Compound  Method  Remark  Work of interfacial separation [J m-2]
Ti5Te4(110)/LiAlGe(110) interface  ML-r2SCAN+rVV10  this method failed a lab check  0.73
Pm-3m TmIn3(100) on F-43m AlSb(110), fit 3  ML-r2SCAN+rVV10  this method failed a lab check  1.15